Estimates only: a machine-learned model predicted what each named method would give, and no value below is a calculation or measurement. Some random noise has been added.

Q: What is the ML-HSE06 binding energy for Ru substituting for Ge with substitutional Sc on the Si site as its nearest neighbour in SiGe, ordered as zinc blende (the real alloy is random) (remark: all defects neutral)? A: about 1.3 eV.
In the case of a pair of adjacent defects in SiGe, ordered as zinc blende (the real alloy is random) comprising a single Ta atom replacing Ge and substitutional Ag on the Ge site, the binding energy (energy released when two neutral defects form a neutral pair) from ML-HSE06 is 1.5 eV.
In ML-HSE06, the pair binding energy (energy of the isolated neutral defects minus that of the neutral pair) associated with substitutional Cr with a substitutional Mo atom as its nearest neighbour in germanium is about 1.77 eV.
Property: binding energy (energy released when two neutral defects form a neutral pair); system: the Pd-on-Si substitution and the Ta-on-Si substitution side by side in SiGe; ML-HSE06 value: 2.0 eV.
For silicon containing the Sc_i defect attached to the Be3V cluster, we find the ML-HSE06 trapping energy (energy released when the neutral cluster binds one more neutral interstitial) to be 3.1 eV.
For an extra Zn atom between lattice sites held at a cluster of four Te substituted next to a vacancy in Si, ML-HSE06 gives the neutral-interstitial binding energy as 0.2 eV.
Within the ML-HSE06 approximation, the defect-pair binding energy (all species neutral, positive for attraction) for the Pt_i defect as a nearest neighbour of Se occupying one Si site in Si (Fd-3m) takes the value about 0.7 eV.
